Surrogate-model predictions

compound & symmetry & system & theory & binding energy (positive if they attract) (between neutral defects) [eV] \\
\hline
monoclinic hafnium(IV) oxide & P2$_1$/c & Na in an interstitial position complexed with a substitutional Be impurity at the Hf site & surrogate HSE06 & 5.58 \\